Machine-learning estimates, not calculations

P63/mcm Zr5Ge3(10-10) on I-42d ZnSnAs2(110)
functional: ML-predicted r²SCAN+rVV10
remark: this method failed a lab check: work of separation
work of separation: 2.54 J/m²

GaP (110) (F4̄3m) deposited on BaAu₂O₄ (112) (I4₁/a)
functional: ML-predicted r²SCAN+rVV10
work of separation: 2.4 J/m²

Pd₃S (001) (Cmcm) deposited on Zr (0001) (P6₃/mmc)
functional: ML-predicted r²SCAN+rVV10
work of separation: 4.33 J/m²

Pt (100) (Fm3̄m) deposited on CaGeN₂ (001) (I4̄2d)
functional: ML-predicted r²SCAN+rVV10
remark: this method failed a lab check: work of separation
work of separation: 3.21 J/m²

Cu₆Sn₅ (100) (C2/c) deposited on LaOF (100) (P4/nmm)
functional: ML-predicted r²SCAN+rVV10
remark: this method failed a lab check: work of separation
work of separation: 0.83 J/m²

R-3m SrCeN2(10-14) on I-42m Cu2ZnGeS4(001)
functional: ML-predicted r²SCAN+rVV10
work of separation: 1.43 J/m²

Fm-3m LaTe(100) on F-43m ScNiBi(110)
functional: ML-predicted r²SCAN+rVV10
remark: this method failed a lab check: work of separation
work of separation: 1.15 J/m²

NiB (010) (Cmcm) deposited on PtTe (0001) (R3̄m)
functional: ML-predicted r²SCAN+rVV10
work of separation: 1.11 J/m²

RhTe (101̄0) (P6₃/mmc) deposited on In (001) (I4/mmm)
functional: ML-predicted r²SCAN+rVV10
work of separation: 1.25 J/m²

TiAl₃ (101) (I4/mmm) deposited on GdNbO₄ (010) (C2/c)
functional: ML-predicted r²SCAN+rVV10
remark: this method failed a lab check: work of separation
work of separation: 1.66 J/m²

CaWO₄ (101) (I4₁/a) deposited on FeAs₂ (001) (Pnnm)
functional: ML-predicted r²SCAN+rVV10
work of separation: 0.77 J/m²

SiO₂ (001) (α-cristobalite structure) with a Be (0001) overlayer
functional: ML-predicted r²SCAN+rVV10
remark: this method failed a lab check: a work of adhesion's change between two substrates
work of separation: 1.8 J/m²

Fm-3m Ir(111) on Pm-3m MgAu(110)
functional: ML-predicted r²SCAN+rVV10
work of separation: 3.27 J/m²

BaAg₅ (101̄0) (P6/mmm) deposited on LiCl (100) (Fm3̄m)
functional: ML-predicted r²SCAN+rVV10
remark: this method failed a lab check: work of separation
work of separation: 0.45 J/m²

PbS (100) (Fm3̄m) deposited on SrIn₂P₂ (0001) (P6₃/mmc)
functional: ML-predicted r²SCAN+rVV10
work of separation: 1.06 J/m²

Pmn21 Cu2MgSiSe4(110) on Cmcm InPO4(010)
functional: ML-predicted r²SCAN+rVV10
work of separation: 0.61 J/m²

Sc₃InN (110) (Pm3̄m) deposited on CaAg (111) (Cmcm)
functional: ML-predicted r²SCAN+rVV10
work of separation: 1.43 J/m²

Pa-3 PdSb2(111) on Pnma Sr2Si(100)
functional: ML-predicted r²SCAN+rVV10
remark: this method failed a lab check: work of separation
work of separation: 1.94 J/m²

WSe₂ (0001) (P6₃/mmc) deposited on Ba₃P₂O₈ (0001) (R3̄m)
functional: ML-predicted r²SCAN+rVV10
work of separation: 0.32 J/m²

Pnma ThS2(100) on F-43m ZnTe(100)
functional: ML-predicted r²SCAN+rVV10
work of separation: 0.55 J/m²

Nb(110) on MgWO4(010) (wolframite structure)
functional: ML-predicted r²SCAN+rVV10
remark: this method failed a lab check: a work of adhesion's change between two substrates
work of separation: 1.67 J/m²

Ta₅B₆ (010) (Cmmm) deposited on PbTiO₃ (110) (Pm3̄m)
functional: ML-predicted r²SCAN+rVV10
remark: this method failed a lab check: work of separation
work of separation: 2.07 J/m²

MgF₂ (110) (rutile type) with a Tl (0001) overlayer
functional: ML-predicted r²SCAN+rVV10
remark: this method failed a lab check: a work of adhesion's change between two substrates
work of separation: 0.36 J/m²

RuP₂ (010) (Pnnm) deposited on Si₃N₄ (101̄0) (P31c)
functional: ML-predicted r²SCAN+rVV10
work of separation: 2.05 J/m²

Pd₂Si (101̄1) (Fe2P type) with an Ir (111) overlayer
functional: ML-predicted r²SCAN+rVV10
remark: this method has passed no lab check, and failed one on pairs that react
work of separation: 3.43 J/m²

Sr₂NBr (101̄4) (R3̄m) deposited on CsPbBr₃ (010) (Pnma)
functional: ML-predicted r²SCAN+rVV10
work of separation: 0.86 J/m²

LiPb (101̄1) (R3̄m) deposited on YB₂ (101̄1) (P6/mmm)
functional: ML-predicted r²SCAN+rVV10
work of separation: 1.62 J/m²

Cu (100) (Fm3̄m) deposited on Ta₂Ni (110) (I4/mcm)
functional: ML-predicted r²SCAN+rVV10
work of separation: 4.28 J/m²

Sn(100) on MgTiO3(10−14) (ilmenite structure)
functional: ML-predicted r²SCAN+rVV10
remark: this method failed a lab check: a work of adhesion's change between two substrates
work of separation: 0.48 J/m²

AlP (110) (F4̄3m) deposited on ZrOS (110) (P2₁3)
functional: ML-predicted r²SCAN+rVV10
work of separation: 1.63 J/m²

Na₃AgO₂ (001) (Ibam) deposited on NaMgF₃ (010) (Pnma)
functional: ML-predicted r²SCAN+rVV10
work of separation: 1.01 J/m²

CuPN₂ (101) (I4̄2d) deposited on NaCl (100) (Fm3̄m)
functional: ML-predicted r²SCAN+rVV10
work of separation: 0.69 J/m²